Machine-learning estimates (not first-principles results).

ML-r2SCAN+rVV10 predicts that R-3c LaAlO3(11-20) on I-42d CuInSe2(110) (remark: this method failed a lab check) has a W<sub>sep</sub> of 1.01 J/m^2.

ML-r2SCAN+rVV10 predicts that Fm-3m TiN (100) on top of Fd-3m Ag<sub>2</sub>MoO<sub>4</sub> (111), fit 2 (remark: this method failed a lab check) has a W<sub>sep</sub> of 1.70 J/m^2.

ML-r2SCAN+rVV10 predicts that Fm-3m Rh2P(110) on Fm-3m Co2FeAl(110) (remark: this method failed a lab check) has a W<sub>sep</sub> of 4.21 J/m^2.

ML-r2SCAN+rVV10 predicts that R-3m NaInS2(10-14) on F-43m SiC(100) (remark: this method failed a lab check) has a W<sub>sep</sub> of 2.18 J/m^2.